rhenium(0001) in contact with strontium fluoride (111) (fluorite structure) / ML-r2SCAN+rVV10 (remark: this method failed a lab check) / work of separation: 0.55 J/m²
bct indium(001)/pyrochlore bismuth ruthenate (111) interface / ML-r2SCAN+rVV10 (remark: this method failed a lab check) / work of separation: 1.47 J/m²